Surrogate-model predictions

With ML-r2SCAN+rVV10, we obtain for TaRu (110) (P4/mmm) on top of Ag3Sn (001) (Pmmn) a work of separation of 2.9 J/m2.
With ML-r2SCAN+rVV10, we obtain for TbZn (110) (Pm-3m) on top of FeNi3 (100) (Pm-3m) a work of separation of 3.7 J/m2.
With ML-r2SCAN+rVV10, we obtain for ZrS2 (0001) (P-3m1) on top of RbHgF3 (100) (Pm-3m) a work of separation of 0.4 J/m2.
With ML-r2SCAN+rVV10, we obtain for VNi3 (001) (I4/mmm) on top of NiB (111) (Cmcm) a work of separation of 4.8 J/m2.